A fitted model's guesses for known or invented materials (not calculations)

formula; space group; case; functional; E_f [eV]
BaCo2Ge2; I4/mmm, tetragonal; neutral germanium-site vacancy (VGe), Ge-rich; ML-DFT (r2SCAN); 2.70
Au19Sc17Si25; Pm, monoclinic; neutral gold-site vacancy (VAu), Au-rich; ML-DFT (r2SCAN); 0.55
NdO6Sc2Y; P2_1/m, monoclinic; neutral neodymium-site vacancy (VNd), Nd-rich; ML-DFT (r2SCAN); 13.12
ZnS2; P21/c; neutral S vacancy, S-rich; ML-DFT (r2SCAN); 0.82
O9Sr3W2; R-3c, rhombohedral; neutral tungsten-site vacancy (VW), W-rich; ML-DFT (r2SCAN); 12.78
CuPSc4; P4/mcc, tetragonal; neutral phosphorus-site vacancy (VP), P-rich; ML-DFT (r2SCAN); 3.96
Ca2PtZn6; P-3m1, trigonal; neutral platinum-site vacancy (VPt), Pt-rich; ML-DFT (r2SCAN); 2.48
Al4O7Sr; C2/c, monoclinic; neutral oxygen-site vacancy (VO), O-rich; ML-hybrid DFT (HSE06); 6.29
AgCsLu2Se3Te; Cmcm, orthorhombic; neutral tellurium-site vacancy (VTe), Te-rich; ML-r2SCAN+rVV10; 2.50
B4GeHfNi2O12; P-1, triclinic; neutral oxygen-site vacancy (VO), O-rich; ML-r2SCAN+U; 5.81
C10H14S2; C2/c, monoclinic; neutral hydrogen-site vacancy (VH), H-rich; ML-DFT (r2SCAN); 1.67
Ba2LaO6Pd; P1, triclinic; neutral oxygen-site vacancy (VO), O-rich; ML-DFT (r2SCAN); 0.96